Estimates for ideal, clean interfaces

At the estimated r²SCAN+rVV10 level, Pm-3m LaSn3(111) on C2/m TaAs2(20-1) shows an ideal work of separation of 1.6 J/m^2. At the estimated r²SCAN+rVV10 level, a cubic scandium trialuminide (111)/cubic niobium monoxide (100) junction shows an ideal work of separation of 3.09 J/m^2.